Estimates, from a fitted model

# ML-estimated bulk modulus K [GPa]; ML-estimated thermal conductivity [W/m·K]; ML-estimated Debye characteristic temperature [kelvin]; ML-estimated melting point [K]
Ce2NiSi8, 104 7.4 430 1523
Ti3Si0.41Ge0.59C2, 173 32 730 2455
B2Se, 87 73 540 1742
GaMo2Ru, 247 33 430 1960
ReO2Sb, 108 23 270 1469
Cs10Pt5Br26, 11.1 0.53 110 784
Hg2Ge0.4Si0.6O4, 90 1.9 220 1028
LaFe4B12, 210 14 780 2139
Eu2FeIrO6, 175 4.2 360 1821
Ni3Mo3C, 296 10 490 1749
Nd7O12, 146 3.4 360 2517
CsAl15, 61 55 390 968
BaCe0.8Y0.2O2.925, 106 2.4 370 2149
HPt, 215 45 260 1032
NiF, 104 32 390 1190
Hg0.96Fe0.04Se, 53 1.0 140 943